Estimated by a model fitted to DFT

Im-3m Na(110) on R-3c AlF3(01-12) was studied in surrogate r2SCAN+rVV10 (remark: this method failed a lab check: work of separation), where its work of interfacial separation equals 0.78 J m-2.
Pa3̄ CuS₂(100) deposited on I4̄ ZnGa₂Te₄(100) was studied in surrogate r2SCAN+rVV10 (remark: this method failed a lab check: work of separation), where its work of interfacial separation equals 0.28 J m-2.
Within surrogate r2SCAN+rVV10, Fm3̄m TaC(100) deposited on Pm3̄m ScPd₃(110) is found to have a work of interfacial separation of 2.64 J m-2.
Fd-3m YIr2(100) on Pm-3m NdCd(100) was studied in surrogate r2SCAN+rVV10, where its work of interfacial separation equals 4.05 J m-2.
R-3 ZnSnF6(01-12) on P-43m Cu3VSe4(110) was studied in surrogate r2SCAN+rVV10, where its work of interfacial separation equals 0.45 J m-2.
Within surrogate r2SCAN+rVV10, R3̄m SmSI(0001) deposited on F4̄3m GaP(111)A is found to have a work of interfacial separation of 0.27 J m-2.
Within surrogate r2SCAN+rVV10, C2/m Ta₂Te₃(201̄) deposited on Pbcn W₂C(010) is found to have a work of interfacial separation of 1.76 J m-2.
Within surrogate r2SCAN+rVV10, Im-3m Ir3Ge7(100) on Fm-3m YSe(100) is found to have a work of interfacial separation of 1.86 J m-2.
Within surrogate r2SCAN+rVV10, P4/mmm CoPt(001) deposited on Pm3̄m TmMg(110) is found to have a work of interfacial separation of 4.32 J m-2.
Within surrogate r2SCAN+rVV10, Fddd TiSi₂(111) deposited on Cmcm CaAg(111) is found to have a work of interfacial separation of 1.75 J m-2.
Within surrogate r2SCAN+rVV10, P63/mmc Re(0001) on P-3m1 Ta2C(0001) is found to have a work of interfacial separation of 5.83 J m-2.
Within surrogate r2SCAN+rVV10, CoAl(110) deposited on anti-CdI2-type Ta₂C(011̄1) (remark: this method has passed no lab check, and failed one on pairs that react) is found to have a work of separation (WoS) of 3.77 J m-2.